## amorphous Si6Te94
ML-r2SCAN+rVV10 results
remark: a learned potential made the glass
density ρ: 5.5 g/cc

## amorphous Ni70La15Zr15 oxide
ML-r²SCAN results
remark: a learned potential made the glass
zero-frequency dielectric constant: 17

## Y2V2W2Zn [I4/mmm]
ML-DFT-LDA results
compression modulus: 120 GPa

## Zn3Be2O5 (201) surface [Cmm2]
ML-RPBE results
DFT-RPBE OH adsorption energy: 1.3 eV

## rhombohedral Ga2O3(01-12) on top of tetragonal Rb2CaH4(001)
ML-r2SCAN+rVV10 with HSE06 band edges results
valence band offset of Ga2O3 with respect to Rb2CaH4: -0.3 eV

## HfSn on O-terminated diamond(111)
ML-r2SCAN with HSE06 band edges results
remark: this method failed a lab check
n-type SBH: 3.3 eV

## Cu(001) in contact with ζ-Fe2N-type Mo2C(101)
ML-r2SCAN+rVV10 results
remark: this method failed a lab check
interface separation energy: 3.4 J/m2

## Cd4Zn4SeS7 [P1], neutral vacancy on the Cd sublattice, Cd-rich
ML-r²SCAN results
defect formation energy: 4.0 eV

## Y3Mg5Ag2Sn2Pd [P4mm]
ML-r²SCAN results
ΔEf: -0.5 eV atom⁻¹

## TiMnAuP [Cm]
ML-r2SCAN+rVV10 results
ΔEf: -0.7 eV atom⁻¹

## tetragonal BiOCl(001) on top of cubic BaSnO3(100), coincidence cell 2
ML-r2SCAN+rVV10 with HSE06 band edges results
valence band offset of BiOCl with respect to BaSnO3: -2.1 eV

## amorphous S66Ge21Ga13
ML-r2SCAN with HSE06's shift results
remark: a learned potential made the glass; this method failed a lab check
predicted Tauc optical gap: 2.3 eV

## amorphous Mg50In37Sn13 oxide
ML-r²SCAN results
remark: a learned potential made the glass
zero-frequency dielectric constant: 13

## amorphous Ta2O5/Y2O3-doped Al2O3 (12 mol% Ta2O5 and 12 mol% Y2O3)
ML-r²SCAN results
remark: a learned potential made the glass
formation energy E_f: -3.2 eV atom⁻¹

## Nb2MoSe2 [R-3m]
ML-r²SCAN results
rigidity modulus: 39 GPa

## YIn3Ga4O8 [P2_1], O self-interstitial
ML-r2SCAN with HSE06 band edges results
remark: further charges may be stable
E(0/1-) - E_VBM: 0.5 eV